orthorhombic InNi3AgPt3(112) surface [Cmme, orthorhombic] / ML-RPBE / work function: 4.53 eV